Surrogate-model predictions

monoclinic HfO2 (P21/c), Ni on Hf's site next to P on Hf's site by surrogate HSE06 hybrid DFT (remark: shallow levels aren't counted) => trap level Et − Ev (1-/0) 1.53 eV